crystal	symmetry	case	functional	remark	result
Sr21Sn9Se15S17	P4mm, #99	H_i	an ML model of the study of a defect (r2SCAN, against HSE06's band edges)	further charges may be stable	defect formation energy (DFE) with EF at the center of the band gap, under defect-favoring growth conditions 0.9 eV
Sr2FeO4	P21/c, #14	V_Sr, optimal growth conditions for forming the defect	ML-r2SCAN with HSE06 band edges	further charges may be stable	defect formation energy with EF halfway between the VBM and CBM 2.6 eV
SnSe2	P21/c	interstitial Se, in the growth that favours it most	ML-r2SCAN+rVV10 with HSE06 band edges	further charges may be stable	defect formation energy with EF halfway between the VBM and CBM 0.6 eV
Cu2MgGeTe4	I-42m, #121	V_Cu, optimal growth conditions for forming the defect	ML-r2SCAN+rVV10 with HSE06 band edges	further charges may be stable	defect formation energy with EF halfway between the VBM and CBM 0.1 eV
Ag2MgSiS4	Pmn21, #31	Ag_Mg, optimal growth conditions for forming the defect	ML-r2SCAN with HSE06 band edges	further charges may be stable	defect formation energy with EF halfway between the VBM and CBM -0.4 eV
BaSi2	Pnma, #62	V_Si, optimal growth conditions for forming the defect	ML-r2SCAN with HSE06 band edges	further charges may be stable	defect formation energy with EF halfway between the VBM and CBM 0.9 eV
In6Ga7SbP14	R3, #146	O_P	an ML model of the study of a defect (r2SCAN, against HSE06's band edges)	further charges may be stable	defect formation energy (DFE) with EF at the center of the band gap, under defect-favoring growth conditions 1.7 eV
BaO	Fm-3m, #225	Cl_i	an ML model of the study of a defect (r2SCAN, against HSE06's band edges)	further charges may be stable	defect formation energy (DFE) with EF at the center of the band gap, under defect-favoring growth conditions 3.3 eV